Estimates, from a fitted model

# ML-estimated bandgap [electron volts]; ML-estimated ε_0
MnFe1.96In0.04O4 = 1.5 17.0
RbEuBr3 (Pnma) = 3.0 6.4
BaYCuS3 = 2.4 13.2
N7P3Pr2 = 3.8 14.4
Rb2NaVS4 = 2.2 8.2
Zn0.91Mn0.09Se = 2.8 9.5
Fe3NaO30P9Zr2 = 3.3 7.8
GaCuSe2.2 = 1.6 10.5
Cr4Mn3P6S24 = 1.6 9.0
Ba2ClF4NSn2 = 2.9 14.5
Bi2NiO6 = 1.1 16.4
Pb0.9Sr0.1Se = 0.43 212
Nd0.15La1.85O3 (Pnma, no. 62) = 5.3 23.8
PtGa1.86Sc0.14O4 (I41/amd, no. 141) = 2.6 11.9
Ga0.9989Cr0.0011N = 3.3 9.5
Ag3SbSe3 = 1.6 27.5
PPbSe2 (P-6m2) = 1.3 34.2
ErGaSe3TeZn = 1.8 12.5
K10La12O24Zn = 5.0 18.2
PbSe0.9O0.1 = 0.30 261
Ge3MnO15Sr8 = 3.3 11.7
Cd0.6Mn0.4Br2 = 4.2 8.5
KSbCdSnSe4 = 1.6 16.5
PbTi0.48Hf0.52O3 = 3.5 369